{"formula": "BaAgAsO4", "sg": "P2_1/c", "xc": "ML-r²SCAN", "shear modulus [GPa]": 19}
{"formula": "CsGd2F7", "sg": "Cmmm", "xc": "ML-r²SCAN", "shear modulus [GPa]": 26}
{"formula": "GdAgTi2O6", "sg": "Pmc2_1", "xc": "ML-r²SCAN", "shear modulus [GPa]": 70}
{"formula": "Al9Re3Ni39Os13", "sg": "P-6c2", "xc": "ML-r²SCAN", "shear modulus [GPa]": 102}
{"formula": "Hf4Zn2In2Os3Pd2", "sg": "Pmmm", "xc": "ML-r²SCAN", "shear modulus [GPa]": 74}
{"formula": "La2ZnSiO6", "sg": "R-3", "xc": "ML-r²SCAN", "shear modulus [GPa]": 76}
{"formula": "La3Cd6Si2GeN3", "sg": "Pmmn", "xc": "ML-r²SCAN", "shear modulus [GPa]": 44}
{"formula": "Sr4CaInSb5", "sg": "P-6m2", "xc": "ML-r²SCAN", "shear modulus [GPa]": 21}
{"formula": "Ca16Zr2Al11Cu6", "sg": "P1", "xc": "ML-PBEsol", "shear modulus [GPa]": 23}
{"formula": "LiCl3·6H2O", "sg": "P2_1/c", "xc": "ML-r²SCAN+rVV10", "shear modulus [GPa]": 7}
{"formula": "barium gallate", "sg": "I-42d", "xc": "ML-r²SCAN", "shear modulus [GPa]": 31}
{"formula": "Zr3AsSe3", "sg": "P6_3/m", "xc": "ML-PBEsol", "shear modulus [GPa]": 41}
{"formula": "LiYTe7O16", "sg": "I2_13", "xc": "ML-r²SCAN+rVV10", "shear modulus [GPa]": 32}
{"formula": "Ti6CuGa", "sg": "P-4m2", "xc": "ML-r²SCAN", "shear modulus [GPa]": 56}
{"formula": "NaBaCeSbO6", "sg": "F-43m", "xc": "ML-r²SCAN", "shear modulus [GPa]": 71}
{"formula": "MnIrSe", "sg": "F-43m", "xc": "ML-r²SCAN", "shear modulus [GPa]": 28}